# Properties predicted by machine learning for materials that may not exist (not simulated directly)

Q: What does ML-HSE06 with spin-orbit coupling where it matters give for AlNaSe2 [#122]?
A: The electron effective mass is 0.25 m_e.

Task: estimate the ML-r2SCAN+rVV10 result for Be2S4Si [#4].
Answer: electron effective mass 0.6 m_e